Surrogate-model predictions (not simulated directly)

Calculations on the (1 3 1) facet of Ge2NiZr2 (space group C2/m) with ML-r²SCAN yield a specific surface energy of 1.70 J m-2.
With ML-r²SCAN, we obtain for the (10-11) facet of Al9LaSr2 (space group R-3m) a specific surface energy of 0.88 J m-2.
With ML-r2SCAN+rVV10, we obtain for the (3 1 1) facet of Al2BaTe4 (space group Fddd) a specific surface energy of 0.44 J m-2.
Calculations on the (1 0 3) facet of ordered Mg0.5Hg0.5Te (space group I-42d) with ML-r²SCAN yield a specific surface energy of 0.31 J m-2.
Calculations on the (01-15) facet of As2B3Hf5 (space group R-3m) with ML-GGA-PBEsol yield a specific surface energy of 2.14 J m-2.
With ML-r²SCAN, we obtain for the (0001) facet of NNi2Sn4 (space group P-3m1) a specific surface energy of 0.29 J m-2.
Calculations on the (0 0 1) facet of AlCuTh2TiY (space group Cmcm) with ML-r²SCAN yield a specific surface energy of 1.32 J m-2.
With ML-r2SCAN+rVV10, we obtain for the (110) surface of NaBiO2 (space group Fd-3m) a specific surface energy of 0.61 J m-2.
Calculations on the (100) surface of Mn7V3FeGeN3 (space group C2/m) with ML-r²SCAN yield a specific surface energy of 1.65 J m-2.
Calculations on the (1 5 0) facet of CoInO3 (space group Cmcm) with ML-r²SCAN yield a specific surface energy of 1.43 J m-2.
With ML-DFT-LDA, we obtain for the (21-30) surface of CoAlB (space group P63mc) a specific surface energy of 2.01 J m-2.
Calculations on the (1 1 1) facet of Ba2CuO7Si2 (space group P-42_1m) with ML-r²SCAN yield a specific surface energy of 0.84 J m-2.
Calculations on the (0 0 1) facet of Ca3In2Si (space group Cmcm) with ML-r²SCAN yield a specific surface energy of 0.70 J m-2.
With ML-r2SCAN+rVV10, we obtain for the (0 1 0) facet of Ba2O7P2 (space group Pnma) a specific surface energy of 0.69 J m-2.
Calculations on the (001) surface of ZrAl2N (space group I4/mmm) with ML-r²SCAN yield a specific surface energy of 1.21 J m-2.
With ML-r2SCAN+rVV10, we obtain for the (1 3 1) facet of Ag3CdHg3In3S13Sr3 (space group Cmcm) a specific surface energy of 0.61 J m-2.